At the ML model of a dielectric-dependent hybrid with spin–orbit coupling level, the junction between Ba0.5Pb0.5Zr0.5Sn0.5O3 and LaLuO3, strained to Ba0.5Sr0.5ZrO3 (001) (remark: this method failed a lab check) shows a conduction band lineup (second layer measured from the first layer) of 2.41 eV.
According to an ML model of a dielectric-dependent hybrid with spin–orbit coupling, the junction between PbZrS3 and KTaO3, strained to PbHfO3 (001) (remark: this method failed a lab check) has a conduction band lineup (second layer measured from the first layer) of 0.07 eV.
According to an ML model of a dielectric-dependent hybrid with spin–orbit coupling, LaSc0.5Y0.5O3/LaScO3 on KTaO3(001) (remark: this method failed a lab check) has a conduction band lineup (second layer measured from the first layer) of -0.36 eV.
At the ML model of a dielectric-dependent hybrid with spin–orbit coupling level, the junction between β-In0.25Ga1.75O3 and β-Al1.5In0.5O3, strained to β-In0.25Ga1.75O3 (001) (remark: this method failed a lab check) shows a conduction band lineup (second layer measured from the first layer) of 0.94 eV.
According to an ML model of a dielectric-dependent hybrid with spin–orbit coupling, β-Al0.5Ga1.5O3/β-Al1.25Ga0.75O3 on β-AlIn0.5Ga0.5O3(001) (remark: this method failed a lab check) has a conduction band lineup (second layer measured from the first layer) of 0.70 eV.
According to an ML model of a dielectric-dependent hybrid with spin–orbit coupling, the junction between Ba0.5Ca0.5Hf0.25Ti0.75O3 and La0.5Bi0.5LuO3, strained to K0.5Ag0.5TaO3 (001) (remark: this method failed a lab check) has a conduction band lineup (second layer measured from the first layer) of 1.46 eV.
At the ML model of a dielectric-dependent hybrid with spin–orbit coupling level, the junction between NaNbO3 and CaZr0.75Ti0.25O3, strained to SrTiO3 (001) (remark: this method failed a lab check) shows a conduction band lineup (second layer measured from the first layer) of 1.38 eV.
At the ML model of a dielectric-dependent hybrid with spin–orbit coupling level, the junction between Sr0.5Pb0.5TiO3 and SrTiO3, strained to CaZrO3 (001) (remark: this method failed a lab check) shows a conduction band lineup (second layer measured from the first layer) of 0.07 eV.
According to an ML model of a dielectric-dependent hybrid with spin–orbit coupling, the junction between β-Al0.75In0.5Ga0.75O3 and β-Al0.75In0.25GaO3, strained to β-Lu2O3 (001) (remark: this method failed a lab check) has a conduction band lineup (second layer measured from the first layer) of 0.35 eV.
At the ML model of a dielectric-dependent hybrid with spin–orbit coupling level, the junction between KTaO3 and YIn0.75Lu0.25O3, strained to SrTiO3 (001) (remark: this method failed a lab check) shows a conduction band lineup (second layer measured from the first layer) of 1.87 eV.
At the ML model of a dielectric-dependent hybrid with spin–orbit coupling level, the junction between PbTiO3 and Sr0.5Pb0.5TiO3, strained to KTa0.5Sb0.5O3 (001) (remark: this method failed a lab check) shows a conduction band lineup (second layer measured from the first layer) of 0.12 eV.
At the ML model of a dielectric-dependent hybrid with spin–orbit coupling level, β-Al0.25In0.5Ga1.25O3/β-Al0.75In0.5Ga0.75O3 on β-Al0.25Ga1.75O3(010) (remark: this method failed a lab check) shows a conduction band lineup (second layer measured from the first layer) of 0.27 eV.
According to an ML model of a dielectric-dependent hybrid with spin–orbit coupling, the junction between BaTiO3 and PbHfO3, strained to GdScO3 (001) (remark: this method failed a lab check) has a conduction band lineup (second layer measured from the first layer) of 0.46 eV.
At the ML model of a dielectric-dependent hybrid with spin–orbit coupling level, the junction between KTaO3 and SrSn0.5Ti0.5O3, strained to NaNbO3 (001) (remark: this method failed a lab check) shows a conduction band lineup (second layer measured from the first layer) of 1.48 eV.
According to an ML model of a dielectric-dependent hybrid with spin–orbit coupling, the junction between KNbO3 and SrZrO3, strained to KTaO3 (001) (remark: this method failed a lab check) has a conduction band lineup (second layer measured from the first layer) of 2.57 eV.
According to an ML model of a dielectric-dependent hybrid with spin–orbit coupling, KTa0.5Sb0.5O3/SrTiO3 on SrTiO3(001) (remark: this method failed a lab check) has a conduction band lineup (second layer measured from the first layer) of -1.13 eV.